According to ML-r²SCAN+rVV10 with HSE06 band edges, Na(110) on MgF2(110) (rutile structure) has a Schottky barrier to the conduction band of 1.5 eV.

According to ML-r²SCAN+rVV10 with HSE06 band edges, Cu3Au(111) on MoO3(100) (molybdite structure) has a Schottky barrier to the conduction band of 0.4 eV.

At the ML-r²SCAN+rVV10 with HSE06 band edges level, Sn(100)/Y2Si2O7(110) (thortveitite type) shows a Schottky barrier to the conduction band of 2.5 eV.

According to ML-r²SCAN+rVV10 with HSE06 band edges, Ta(110) on Ga2O3(0001) (corundum structure) has a Schottky barrier to the conduction band of 0.6 eV.

According to ML-r²SCAN+rVV10 with HSE06 band edges, Ni(001)/SrMoO4(112) (scheelite type) has a Schottky barrier to the conduction band of 1.0 eV.

According to ML-r²SCAN+rVV10 with HSE06 band edges, Co(0001)/LaOBr(001) (matlockite type) has a Schottky barrier to the conduction band of 1.4 eV.

According to ML-r²SCAN+rVV10 with HSE06 band edges, Ru(0001) on LaGaO3(120) (orthorhombic perovskite structure) has a Schottky barrier to the conduction band of 2.5 eV.

According to ML-r²SCAN+rVV10 with HSE06 band edges, In(101)/LaScO3(001) (orthorhombic perovskite type) has a Schottky barrier to the conduction band of 2.2 eV.

At the ML-r²SCAN+rVV10 with HSE06 band edges level, RuAl(110)/HfGeO4(001) (scheelite type) shows a Schottky barrier to the conduction band of 2.0 eV.

At the ML-r²SCAN+rVV10 with HSE06 band edges level, Ru(0001) on LaOCl(001) (matlockite structure) shows a Schottky barrier to the conduction band of 1.8 eV.

According to ML-r²SCAN+rVV10 with HSE06 band edges, Sn(100)/Ta2O5(100) (B-type pentoxide type) has a Schottky barrier to the conduction band of 0.5 eV.

According to ML-r²SCAN+rVV10 with HSE06 band edges, CoAl(110)/NaCl(110) (rock salt type) has a Schottky barrier to the conduction band of 2.6 eV.

According to ML-r²SCAN+rVV10 with HSE06 band edges, CuAu(101)/LiF(001) (rock salt type) has a Schottky barrier to the conduction band of 6.5 eV.

At the ML-r²SCAN+rVV10 with HSE06 band edges level, Sb(0001)/Y2Si2O7(110) (thortveitite type) shows a Schottky barrier to the conduction band of 3.3 eV.

According to ML-r²SCAN+rVV10 with HSE06 band edges, V(110)/MgWO4(010) (wolframite type) has a Schottky barrier to the conduction band of 0.5 eV.

According to ML-r²SCAN+rVV10 with HSE06 band edges, NiAl(110)/Si-terminated La2SiO5(010) (X1 oxyorthosilicate type) has a Schottky barrier to the conduction band of 2.1 eV.